Surrogate-model predictions

crystal, method, remark, work of separation [J/m²]
orthorhombic ScGe₂(010) grown on orthorhombic RbO(011), estimated r²SCAN+rVV10, this method failed a lab check: work of separation, 0.53
hexagonal Be(0001) grown on cubic Pd₁₃Te₃(111), estimated r²SCAN+rVV10, -, 3.49
orthorhombic SiS₂(010) grown on defect chalcopyrite ZnIn₂Te₄(100), estimated r²SCAN+rVV10, -, 0.13
Fm-3m NiSi2(110) on P4/mmm MnPt(101), estimated r²SCAN+rVV10, -, 3.21
CsCl-type NdZn(110) grown on cubic Cu₃Au(110), estimated r²SCAN+rVV10, -, 2.91
tetragonal NbP(001) grown on rhombohedral IrF₃(101̄4), estimated r²SCAN+rVV10, this method failed a lab check: work of separation, 4.23
α-B₆O(101̄1) grown on tetragonal Ba₂TiSi₂O₈(100), estimated r²SCAN+rVV10, -, 1.75
anti-Ruddlesden-Popper Ca₄P₂O(001) grown on rock-salt LiH(100), estimated r²SCAN+rVV10, -, 0.44
CsCl-type TbZn(110) grown on orthorhombic Zn₂SnO₄(010) [spinel (110)], estimated r²SCAN+rVV10, this method failed a lab check: work of separation, 3.96
hexagonal ZrB₂(101̄1) grown on orthorhombic GeS(100), estimated r²SCAN+rVV10, this method failed a lab check: work of separation, 1.71
cubic ThN(100) grown on orthorhombic SiS₂(110), estimated r²SCAN+rVV10, this method failed a lab check: work of separation, 0.64
bismite-structured Bi₂O₃(010) covered by Ti(0001), estimated r²SCAN+rVV10, this method failed a lab check: a work of adhesion's change between two substrates, 3.57
antifluorite Be₂C(111) grown on cubic GaAs(111)A, estimated r²SCAN+rVV10, -, 0.59
Fm-3m RbH(100) on Fddd SrN6(001), estimated r²SCAN+rVV10, -, 0.39
antifluorite Rh₂P(100) grown on fcc Ac(100), estimated r²SCAN+rVV10, -, 4.09
R-3m YOF(01-12) on Pnma MoO3(100), estimated r²SCAN+rVV10, -, 0.22
body-centered tetragonal In(101) grown on c-BN(111)A, estimated r²SCAN+rVV10, this method failed a lab check: work of separation, 1.33
cubic NdSe(100) grown on orthorhombic ScGe(111), estimated r²SCAN+rVV10, -, 1.32
anti-rutile-structured Ti₂N(101) covered by Sc(0001), estimated r²SCAN+rVV10, "this method has passed no lab check, and failed one on pairs that react", 3.04
P63/mmc C(0001) on P4/mmm K2PdCl4(111), estimated r²SCAN+rVV10, this method failed a lab check: work of separation, 0.18
α-Ti₃AlC₂(0001) grown on fcc Al(110), estimated r²SCAN+rVV10, -, 3.42
tetragonal Mo₅Si₃(110) grown on cubic TiPtGe(110), estimated r²SCAN+rVV10, this method failed a lab check: work of separation, 3.83
cubic MgPd(110) grown on hexagonal LaGa₂(0001), estimated r²SCAN+rVV10, -, 2.33
monoclinic ZrTe₃(001) grown on cubic Ge(110), estimated r²SCAN+rVV10, this method failed a lab check: work of separation, 0.61
Sn-ended 211 MAX-structured Zr₂SnC(0001) covered by Co(0001), estimated r²SCAN+rVV10, "this method has passed no lab check, and failed one on pairs that react", 3.31
SiO₂(100) (P4₁2₁2) grown on perovskite KMgH₃(110), estimated r²SCAN+rVV10, -, 2.31
hexagonal AuSn(101̄0) grown on tetragonal FePd(001), estimated r²SCAN+rVV10, -, 2.58
cubic LaSn₃(110) grown on cubic Li₂Se(110), estimated r²SCAN+rVV10, this method failed a lab check: work of separation, 0.56
tetragonal WSi₂(001) grown on bcc Na(100), estimated r²SCAN+rVV10, -, 1.54
cubic HfRu(100) grown on hexagonal Sc₅Si₃(0001), estimated r²SCAN+rVV10, -, 3.98
orthorhombic GeAsSe(001) grown on ferroelectric orthorhombic HfO₂(100), estimated r²SCAN+rVV10, -, 0.47
cubic SrS(100) grown on orthorhombic Ba₃P₄(100), estimated r²SCAN+rVV10, -, 0.4